Approximate values from a learned model for materials that may not exist.

ML-r2SCAN+rVV10 shifted to the HSE06 gap run on TlKGeOS2 (C2/m) finished: direct-transition absorption coefficient α(589 nm) = 0.0 per μm